Machine-learning estimates for possibly hypothetical materials (not simulated directly):

Compound & Symmetry & System & Theory & Remark & Result \\
\hline
amorphous N56Hf29Si15 oxide & - & - & ML-r²SCAN with HSE06's shift & a learned potential made the glass; this method failed a lab check & estimated E_Tauc 4.46 eV \\
trigonal Pt₂La₂Ge & P3̄m1 & (112̄0) facet & ML-r2SCAN meta-GGA & - & WF 3.10 eV \\
monoclinic Li₅In₂Ag₅Te₄Se₄ & Cc & (010) facet & ML-r²SCAN+rVV10 & - & surface energy per unit area 0.42 J/m^2 \\
amorphous Sb69Mg31 oxide & - & - & an ML model of a learned potential & - & density 4.24 g cm⁻³ \\
rhombohedral Cs₆SrI₈ & R3̄ & - & ML-r²SCAN+rVV10 & - & electron effective mass 0.41 m0 \\
Y₂₀.₂Si₈.₄Hf₈.₁O₆₃.₃ glass & - & - & ML-r²SCAN+rVV10 & a learned potential made the glass & density 5.61 g cm⁻³ \\
Cl2MgF12 & R-3 & (0001) surface & ML-r²SCAN+rVV10 & - & surface energy per unit area 0.13 J/m^2 \\
Se in Rh at 600 K & - & - & ML-r2SCAN meta-GGA & - & GB segregation free energy -1.11 eV \\
Sr3CaO4 & Cmmm & - & ML-r2SCAN meta-GGA & - & static dielectric constant 18.7 \\
orthorhombic SbY₃Te₂ & Immm & - & ML-r²SCAN+rVV10, quasi-harmonic to first order & - & αV/3 at room temperature (r2SCAN) 11.9 ppm/K \\
orthorhombic Li₂Si₂GeS₆ & Fdd2 & (001) facet & ML-r2SCAN meta-GGA & - & surface energy per unit area 0.21 J/m^2 \\
amorphous Ge46Ga6Se36Te12 & - & - & an ML model of a learned potential & - & density 4.87 g cm⁻³ \\
orthorhombic FeLa₃Cu₂ & Cmmm & - & ML-r2SCAN meta-GGA & - & plasma energy 3.47 eV \\
monoclinic Sr₂VBiO₆ & P2₁/c & (010) facet, from the bulk band edges & ML-HSE06 hybrid DFT & - & ionization potential 5.89 eV \\
In₂₂.₈Ga₁₂B₄Al₁.₂O₆₀ glass & - & - & ML-r²SCAN+rVV10 & a learned potential made the glass & E 106 GPa \\
In0.9375Ga0.0625P/InP on InP(001) & - & - & ML-HSE06+SOC & this method failed a lab check & CBO (InP relative to In₀.₉₃₇₅Ga₀.₀₆₂₅P) 0.00 eV \\